# Estimates from a network trained on simulations for known or invented materials

Calculations on Ti6Te4W3Se9 (I4/mmm) with ML-r²SCAN yield an average linear thermal expansion coefficient at 300 K of 11.0 ×10⁻⁶ K⁻¹.
Calculations on AuSn2 (Fm-3m) with ML-r²SCAN yield an average linear thermal expansion coefficient at 300 K of 18.3 ×10⁻⁶ K⁻¹.
With ML-r2SCAN, quasi-harmonic to first order, we obtain for YNi2Pd5 (Immm) a mean linear thermal expansion coefficient at 300 K from r2SCAN of 12.8 ×10⁻⁶ K⁻¹.
With ML-r²SCAN, we obtain for Pt3Se4 (Fd-3m) an average linear thermal expansion coefficient at 300 K of 7.3 ×10⁻⁶ K⁻¹.
Calculations on Mg31CaSe32 (Pm-3m) with ML-r²SCAN yield an average linear thermal expansion coefficient at 300 K of 16.4 ×10⁻⁶ K⁻¹.
Calculations on ordered Sn0.125Si0.875 (P-43m) with ML-r²SCAN yield an average linear thermal expansion coefficient at 300 K of 3.6 ×10⁻⁶ K⁻¹.
Calculations on FeGa4 (I4/m) with ML-r2SCAN, quasi-harmonic to first order yield a mean linear thermal expansion coefficient at 300 K from r2SCAN of 18.9 ×10⁻⁶ K⁻¹.
Calculations on CsTaS4 (Cm) with ML-r²SCAN yield an average linear thermal expansion coefficient at 300 K of 22.0 ×10⁻⁶ K⁻¹.